Machine-learning estimates, not calculations

Formula & Space group & Case & Theory & Remark & Result \\
\hline
monoclinic HfO2 & - & C_O-Mo_Hf & ML-predicted hybrid DFT (HSE06) & shallow levels aren't counted & transition level above valence band (+6/+4) 1.92 eV \\
diamond cubic Si & Fd-3m & Ag on Si's site next to As on Si's site & ML-estimated hybrid DFT (HSE06) & shallow levels aren't counted & transition level above valence band (0/-1) 0.83 eV \\
α-Al2O3 & R-3c & F on O's site next to Fe on Al's site & ML-predicted hybrid DFT (HSE06) & shallow levels aren't counted & transition level above valence band (+2/+1) 0.63 eV \\
4H-CSi & - & Au_C-Be_Si & surrogate hybrid DFT (HSE06) & shallow levels aren't counted & transition level above valence band (-1/-2) 2.14 eV \\